{"formula": "CsCuFeF5", "sg": "Imma", "xc": "ML-HSE", "electronic contribution to the dielectric constant": 2.7}
{"formula": "CuMg2BS4", "sg": "No. 82", "xc": "ML-r²SCAN", "predicted E_g [eV]": 2.4}